Rough figures, taken from calculations and perturbed at random.

As for AlGaAs (37.5% Al)/AlAsP (25% P), pseudomorphic on Al₀.₃₇₅Ga₀.₆₂₅As(001), the electron barrier from the first layer into the second with approximate HSE06+SOC comes out at about -0.24 eV.
We report the approximate HSE06+SOC electron barrier from the first layer into the second for AlGaP (37.5% Al)/AlGaP (50% Al), pseudomorphic on Al₀.₅Ga₀.₅P(110) as 0.01 eV.
In approximate HSE06+SOC, the electron barrier from the first layer into the second associated with AlGaN (75% Al)/AlGaN (62.5% Al), pseudomorphic on AlN(0001) is about -0.1 eV.
With exchange and correlation described by approximate HSE06+SOC, the electron barrier from the first layer into the second for GaAs/AlAsSb (6.25% Sb), pseudomorphic on GaAs(110) is about 0.1 eV.
The approximate dielectric-dependent hybrid+SOC prediction for the electron barrier from the first layer into the second of β-AlGaO₃/β-(Al₀.₆₂₅Ga₀.₃₇₅)₂O₃, pseudomorphic on β-Al₁.₂₅Ga₀.₇₅O₃(−201) is about 0.1 eV.
Density functional theory with approximate HSE06+SOC puts the electron barrier from the first layer into the second for SiGe (87.5% Ge)/AlGaAs (43.75% Al), pseudomorphic on GaAs(110) (remark: this method failed a lab check: barrier for electrons) at 0.24 eV.
Estimated electron barrier from the first layer into the second for Mg0.125Cd0.125Zn0.75O/Mg0.3125Zn0.6875O on ZnO(0001) (approximate HSE06+SOC): about 0.77 eV.
Estimated electron barrier from the first layer into the second for Al0.875Ga0.125Sb/In0.375Al0.625Sb on GaSb(001) (approximate HSE06+SOC): about -0.08 eV.
For β-(Al₀.₆₂₅Ga₀.₃₇₅)₂O₃/β-AlIn₀.₅Ga₀.₅O₃, pseudomorphic on β-AlIn₀.₂₅Ga₀.₇₅O₃(010), the approximate dielectric-dependent hybrid+SOC electron barrier from the first layer into the second is about -1.5 eV.
The approximate HSE06+SOC data give the electron barrier from the first layer into the second for GaSb/In0.625Al0.375As0.5Sb0.5 on InAs(001) as -0.07 eV.
The approximate HSE06+SOC data give the electron barrier from the first layer into the second for GaSb/In₀.₄₃₇₅Ga₀.₅₆₂₅As₀.₁₂₅Sb₀.₈₇₅, pseudomorphic on GaSb(110) as -0.52 eV.
The value we adopt for the approximate HSE06+SOC electron barrier from the first layer into the second of GaSb/In0.0625Ga0.9375As0.25Sb0.75 on GaSb(110) is -0.55 eV.
Using approximate dielectric-dependent hybrid+SOC, we find that the electron barrier from the first layer into the second for BaTiO₃/Sr₀.₅Pb₀.₅Hf₀.₇₅Ti₀.₂₅O₃, pseudomorphic on Sr₀.₅Pb₀.₅Hf₀.₇₅Ti₀.₂₅O₃(001) (remark: this method failed a lab check: barrier for electrons) is 1.11 eV.
We report the approximate HSE06+SOC electron barrier from the first layer into the second for InAlP (62.5% In)/InAlP (25% In), pseudomorphic on GaAs(001) as about -0.4 eV.
Using approximate HSE06+SOC, we find that the electron barrier from the first layer into the second for SiGe (21.875% Ge)/Ge, pseudomorphic on Ge(001) is about 0.57 eV.
With exchange and correlation described by approximate HSE06+SOC, the electron barrier from the first layer into the second for Zn0.75Cd0.25Te/CdS0.3125Se0.6875 on GaSb(001) is -0.93 eV.
